Machine-learning estimates, not calculations

Q: What does ML-predicted r2SCAN+rVV10 give for a bcc vanadium(111)/orthorhombic V2B3(111) junction?
A: The interface separation energy is 4.99 J/m².